Machine-learning estimates, not calculations

When L10 MnPt(110) on top of monoclinic TaTe2(20-1) is calculated with estimated r2SCAN+rVV10, the W_sep is 1.3 J/m².
We ran estimated r2SCAN+rVV10 on cubic FeNi3(111) on top of cubic ZnGa2O4(100) (remark: this method failed a lab check: work of separation) and found that its W_sep is 2.2 J/m².
When Pm-3m TbMg(100) on Cmcm Ta3N5(110) is calculated with estimated r2SCAN+rVV10 (remark: this method failed a lab check: work of separation), the W_sep is 3.1 J/m².
We ran estimated r2SCAN+rVV10 on I-42m Zr3GeO8(103) on I4/mmm Ba4As2O(101) and found that its W_sep is 1.9 J/m².
When Ni(001) on Ru-ended RuSi(111) (caesium chloride structure) is calculated with estimated r2SCAN+rVV10 (remark: this method has passed no lab check, and failed one on pairs that react), the W_sep is 3.9 J/m².
We ran estimated r2SCAN+rVV10 on rhombohedral BaSiF6(11-20) on top of hexagonal InN(0001)B and found that its W_sep is 0.7 J/m².
When orthorhombic CaBr2(010) on top of cubic BP(100) is calculated with estimated r2SCAN+rVV10, the W_sep is 0.4 J/m².
When orthorhombic Ag2BaSnS4(001) on top of trigonal CaMg2N2(10-11) is calculated with estimated r2SCAN+rVV10, the W_sep is 0.6 J/m².
We ran estimated r2SCAN+rVV10 on cubic Fe(100) on top of rhombohedral B(11-20) (remark: this method failed a lab check: work of separation) and found that its W_sep is 3.8 J/m².
When R-3m B6As(0001) on P-3m1 CaMg2N2(0001) is calculated with estimated r2SCAN+rVV10, the W_sep is 1.9 J/m².
We ran estimated r2SCAN+rVV10 on the Mg(0001)–NiSi(111) (MnP type) interface (remark: this method has passed no lab check, and failed one on pairs that react) and found that its W_sep is 2.3 J/m².
When Pm-3m PdCu3(100) on Fd-3m Co3O4(100) is calculated with estimated r2SCAN+rVV10 (remark: this method failed a lab check: work of separation), the W_sep is 2.6 J/m².
When Fm-3m Al(100) on P4/mmm MnPt(101) is calculated with estimated r2SCAN+rVV10, the W_sep is 3.5 J/m².
We ran estimated r2SCAN+rVV10 on perovskite NdScO3(101) on top of tetragonal Sr3Ti2O7(001) and found that its W_sep is 1.9 J/m².
When fcc Au(110) on top of tetragonal AgGaSe2(101) is calculated with estimated r2SCAN+rVV10 (remark: this method failed a lab check: work of separation), the W_sep is 1.2 J/m².
We ran estimated r2SCAN+rVV10 on cubic HoTl(111) on top of hexagonal Ta4AlC3(0001) and found that its W_sep is 3.2 J/m².